Learned estimates of DFT results for known or invented materials (not calculations):

Rb3Dy4Br3O15 (space group Cm) | ML-DFT-r2SCAN | static dielectric constant 10.1
magnesium molybdenum fluoride MgMoF8 (space group P-421m) | ML-r2SCAN and HSE06 | static dielectric constant 5.39
Li2AgScF6 (space group P21/c) | ML-DFT-HSE06 | static dielectric constant 9.0
GdMnInAgO5 (space group C2/c) | ML-r2SCAN+U and HSE06 | static dielectric constant 13.9
Y4N2Te3 (space group P21/c) | ML-r2SCAN and r2SCAN+rVV10 | static dielectric constant 16.9
magnesium indium aluminum selenide MgInAlSe4 (space group I-4) | ML-DFT-r2SCAN | static dielectric constant 8.3
strontium manganese oxide Sr7Mn4O15 (space group I4/mmm) | ML-r2SCAN+U and HSE06 | static dielectric constant 25.8
gadolinium orthoferrite (space group Pnma) | ML-r2SCAN+U and HSE06 | static dielectric constant 25.3
barium protactinium tantalum oxide Ba3PaTa5O18 (space group P1) | ML-DFT-r2SCAN | static dielectric constant 45.1
MgZnGe2As4 (space group I-4) | ML-r2SCAN and r2SCAN+rVV10 | static dielectric constant 13.5
calcium magnesium vanadium oxide CaMg2V2O8 (space group I41cd) | ML-DFT-r2SCAN | static dielectric constant 11.7
SrSi2O5 (space group P-1) | ML-DFT-r2SCAN | static dielectric constant 9.3
lithium manganese sulfide Li14Mn2S9 (space group P-3) | ML-DFT-r2SCAN | static dielectric constant 8.9
Zr4Te3MoO20 (space group P21/c) | ML-r2SCAN+U and HSE06 | static dielectric constant 14.9
CsSi(P2Se7)F (space group P21) | ML-DFT-r2SCAN | static dielectric constant 6.8
Ba9In10SbP15 (space group R-3c) | ML-r2SCAN and r2SCAN+rVV10 | static dielectric constant 18.0